Machine-learning estimates, not calculations

Compound & Symmetry & Case & Functional & Result \\
\hline
ferroelectric orthorhombic hafnium oxide & - & pair made of a Mg dopant on a Hf site and a Mn dopant on a Hf site & ML-HSE06 hybrid DFT & pair binding energy (positive if bound) for neutral pair from neutral constituents 0.79 eV \\
α-alumina & R-3c & pair made of a C dopant on an O site and an Al vacancy defect & ML-estimated HSE06 hybrid DFT & pair binding energy (positive if bound) for (C_O–v_Al)^- formed from C_O^2+ + v_Al^3- 4.04 eV \\